{"compound": "SrPb2S3", "space_group": "Immm", "method": "ML-HSE", "predicted least direct gap with spin-orbit coupling [eV]": 1.42}
{"compound": "Ca3Y2Te6", "space_group": "R-3m", "method": "ML-HSE", "predicted least direct gap with spin-orbit coupling [eV]": 2.01}
{"compound": "FrBaPSe4", "space_group": "P21/m", "method": "ML-r2SCAN+rVV10", "predicted least direct gap with spin-orbit coupling [eV]": 1.92}
{"compound": "ZnIn2Te2Se2", "space_group": "C2", "method": "ML-HSE", "predicted least direct gap with spin-orbit coupling [eV]": 1.44}
{"compound": "KBaSnNbO6", "space_group": "F-43m", "method": "ML-r²SCAN", "predicted least direct gap with spin-orbit coupling [eV]": 3.82}
{"compound": "LaIBrF", "space_group": "R3m", "method": "ML-HSE", "predicted least direct gap with spin-orbit coupling [eV]": 3.76}
{"compound": "Y3GdO6", "space_group": "Cmc21", "method": "ML-HSE", "predicted least direct gap with spin-orbit coupling [eV]": 5.45}
{"compound": "BaSeO3", "space_group": "P21", "method": "ML-HSE", "predicted least direct gap with spin-orbit coupling [eV]": 5.53}
{"compound": "RuSSe", "space_group": "Fdd2", "method": "ML-HSE", "predicted least direct gap with spin-orbit coupling [eV]": 1.57}
{"compound": "K5AtBr4", "space_group": "R-3m", "method": "ML-r2SCAN+rVV10", "predicted least direct gap with spin-orbit coupling [eV]": 2.80}
{"compound": "La6MgO7(PO4)2", "space_group": "C2", "method": "ML-r²SCAN", "predicted least direct gap with spin-orbit coupling [eV]": 4.48}
{"compound": "RbSb3Te5", "space_group": "P21/c", "method": "ML-r2SCAN+rVV10", "predicted least direct gap with spin-orbit coupling [eV]": 0.72}
{"compound": "Cs2BaCeSe4", "space_group": "P2/m", "method": "ML-HSE", "predicted least direct gap with spin-orbit coupling [eV]": 1.55}
{"compound": "AgAuF4", "space_group": "C2/c", "method": "ML-HSE", "predicted least direct gap with spin-orbit coupling [eV]": 3.09}
{"compound": "Na3BiCl6", "space_group": "P21/c", "method": "ML-HSE", "predicted least direct gap with spin-orbit coupling [eV]": 4.01}
{"compound": "RbZn7Ga14AsSe14S20", "space_group": "P1", "method": "ML-HSE", "predicted least direct gap with spin-orbit coupling [eV]": 2.39}
{"compound": "YMoF6", "space_group": "R-3", "method": "ML-r²SCAN", "predicted least direct gap with spin-orbit coupling [eV]": 3.57}
{"compound": "CuS3Br", "space_group": "Pmna", "method": "ML-HSE", "predicted least direct gap with spin-orbit coupling [eV]": 2.64}
{"compound": "K3CdHg2F9", "space_group": "P-3m1", "method": "ML-HSE", "predicted least direct gap with spin-orbit coupling [eV]": 3.55}
{"compound": "Mg3Mn2CuSnO8", "space_group": "Immm", "method": "ML-HSE", "predicted least direct gap with spin-orbit coupling [eV]": 1.78}
{"compound": "CsHgAlSe3", "space_group": "P21/c", "method": "ML-HSE", "predicted least direct gap with spin-orbit coupling [eV]": 2.67}
{"compound": "Pb2GeSe3", "space_group": "Imm2", "method": "ML-HSE", "predicted least direct gap with spin-orbit coupling [eV]": 0.25}
{"compound": "Ga3Ag2Bi3Se10", "space_group": "R3m", "method": "ML-HSE", "predicted least direct gap with spin-orbit coupling [eV]": 0.88}
{"compound": "Fr2Cs4Hg3F12", "space_group": "P-1", "method": "ML-HSE", "predicted least direct gap with spin-orbit coupling [eV]": 4.02}